Formula; Space group; Method; ρλ [×10⁻¹⁶ Ω m²]
intermetallic V₃WFe₂; Cmmm; ML-r2SCAN meta-GGA; 11.5
intermetallic RuIr₈; I4/mmm; ML-r2SCAN meta-GGA; 5.35
intermetallic La₂Pd₄AgIn₃; Pm; ML-r2SCAN meta-GGA; 17.5
intermetallic Sr₂Bi₃; Amm2; ML-r2SCAN+rVV10; 29.2
scandium vanadium ruthenium boride ScV₂Ru₅B₂; P4/mbm; ML-r2SCAN meta-GGA; 19.3
cerium yttrium scandium selenide Ce₅Y₂Sc₃Se₁₀; P222₁; ML-r2SCAN meta-GGA; 25.0
potassium rubidium americium selenide KRbAm₂Se₄; R-3m; ML-r2SCAN+rVV10; 70
manganese platinum arsenide Mn₃PtAs₂; Ibam; ML-r2SCAN meta-GGA; 34.4
yttrium manganese copper germanide Y₂MnCu₃Ge₄; C2/c; ML-r2SCAN meta-GGA; 30.3
intermetallic MnRhNiGa; I-4m2; ML-r2SCAN meta-GGA; 28.7
intermetallic RuPd₄Zn₅; P4/mmm; ML-r2SCAN meta-GGA; 13.7
CsCu4Se3; R-3; ML-r2SCAN meta-GGA; 37.0
intermetallic Cu₂AuIn; Pmmn; ML-r2SCAN meta-GGA; 9.1
intermetallic Ca₄La₂Cu₃Ag₃; F-43m; ML-r2SCAN meta-GGA; 22.1
Rh10GeAs4; R-3m; ML-r2SCAN meta-GGA; 10.3
ruthenium boride Ru₃B₄; Immm; ML-r2SCAN meta-GGA; 11.9